Machine-learning estimates, not calculations

| Compound | Method | Remark | Work of separation [J m⁻²] |
|---|---|---|---|
| NbPd$_3$(001) on Ti$_2$O(0001) | surrogate r2SCAN+rVV10 | - | 5.1 |
| Ni$_3$Si(111) on YCu$_5$(11$\bar{2}$1) | surrogate r2SCAN+rVV10 | - | 3.6 |
| Pm-3m ErMg(110) on Pmmn Cu3Ge(100) | surrogate r2SCAN+rVV10 | - | 2.7 |
| interface between Al(111) and rutile-type SiO$_2$(110) | surrogate r2SCAN+rVV10 | this method failed a lab check: a work of adhesion's change between two substrates | 0.8 |